These calculated values have been blurred a little, so none is exact

{"formula": "monoclinic HfO2", "sg": "P21/c", "case": "Zr on Hf's site next to a vacancy of Hf", "xc": "approximate HSE06", "remark": "the host may rearrange around Zr_Hf–v_Hf(-1); the host may rearrange around v_Hf(-1)", "binding energy of the complex (> 0 is attractive) for Zr_Hf[0] + V_Hf[1-] -> (Zr_Hf-V_Hf)[1-] [eV]": 0.04}
{"formula": "wurtzite GaN", "sg": "P63mc", "case": "Fe on Ga's site next to a vacancy of N", "xc": "approximate HSE06", "binding energy of the complex (> 0 is attractive) for EF = Ev + Eg/2 [eV]": 0.09}
{"formula": "monoclinic zirconium oxide", "case": "calcium atom occupying a zirconium lattice site next to a strontium atom occupying a zirconium lattice site", "xc": "approximate HSE06", "remark": "the host may rearrange around Ca_Zr–Sr_Zr(0); the host may rearrange around Ca_Zr(0); the host may rearrange around Sr_Zr(0)", "binding energy of the complex (> 0 is attractive) for Ca_Zr[0] + Sr_Zr[0] -> (Ca_Zr-Sr_Zr)[0] [eV]": 1.19}